Estimates, from a fitted model

What's the ML-estimated Debye temperature θ_D of AuGaAl? It's 294 K.
Actually the ML-estimated static dielectric constant of TiNdSbO₆ is 17.
Note that the room-temperature ML-estimated shear modulus μ of Cs₂Mg₂W₂.₇₆Mo₀.₂₄O₁₂ is 35.5 gigapascals.
Summary
MgSi2O5
ML-estimated band-gap energy: 9.6 eV
The reference value for the ML-estimated average volume per atom of TaSmSr₂Se₆ is 26 Å^3.
Just to confirm, the room-temperature ML-estimated bulk modulus of NdMnVO0.98F0.02 is 110 GPa.
Summary
InAs₀.₀₇Sb₀.₉₃
ML-estimated bandgap: 0.15 electron volts
Na₇O₆Sb [R3] | ML-estimated lattice parameter | 7.17 Å